In place of calculations or measurements, all entries below give a machine-learned model's estimate of what the named method would yield. Some random noise has been added.

For the binding energy (> 0 is attractive) for neutral defects of the Te-N pair (Te_O–N_i) in monoclinic hafnium dioxide, ML-estimated HSE06 yields 2.4 eV.
In this work, the pair dissociation energy (energy needed to split the neutral pair into isolated neutral defects) for the nearest-neighbour pair of one vanadium atom adsorbed on the sheet and La on the Mo sublattice in ML MoS2 at the ML-estimated HSE06 level is 2.0 eV.
Next is the complex formed by a gallium dopant on a titanium site and a phosphorus dopant on an oxygen site in tetragonal STO, where ML-estimated HSE06 puts the Eb for neutral pair from neutral constituents (positive if bound) at about 1.2 eV.
Note that the ML-estimated HSE06 pair binding energy (positive if bound) for neutral pair from neutral constituents for the (Cr$_{\mathrm{i}}$–F$_{\mathrm{O}}$) defect complex in quartz-type GeO$_{2}$ is about 0.6 eV.
The ML-estimated HSE06 data give the binding energy of the complex (positive means attraction) for neutral defects for a vanadium interstitial defect neighboring arsenic substituting for silicon in ZrSiO<sub>4</sub> (No. 141) as 1.29 eV.
The complex binding energy (neutral defects, positive if bound) that ML-estimated HSE06 assigns to the cadmium–vacancy complex (Cd<sub>Si</sub>–V<sub>Hf</sub>) in hafnium orthosilicate (HfSiO<sub>4</sub>) (I4<sub>1</sub>/amd, no. 141) is 3.0 eV.
The entry for P_Zn–Ca_Zn in zincblende zinc sulphide (F-43m) records the ML-estimated HSE06 Eb (neutral pair from neutral constituents, positive = bound) as about 0.8 eV.
Applied to the Sr_Al-Nb_i complex in theta-aluminum oxide, ML-estimated HSE06 gives the binding energy Eb (positive = bound) for neutral pair from neutral constituents as 6.3 eV.
The value we adopt for the ML-estimated HSE06 pair binding energy (neutral charge states, negative if unbound) of an added Co atom on top of the layer directly beside Te at a site normally held by Se in ML WSe2 is 0.5 eV.
For F on C's site next to interstitial Mn in 3C-SiC (F-43m), ML-estimated HSE06 gives the pair binding energy for neutral defects (energy cost of separating the pair) as about 3.32 eV.
At the ML-estimated HSE06 level, the binding energy (positive if they attract) (between neutral defects) for interstitial fluorine adjacent to an arsenic atom occupying a zinc lattice site in zinc telluride is 2.4 eV.
Note that the ML-estimated HSE06 binding energy (positive if they attract) (between neutral defects) for Cr on Cd's site next to interstitial Cu in zinc-blende CdTe (F-43m) is 0.65 eV.
